ML estimates for possibly hypothetical materials (not calculations)

ML-r2SCAN+rVV10 gives monoclinic Ba2SnGeTe4 (P2/m) a hole effective mass of 0.78 m_0.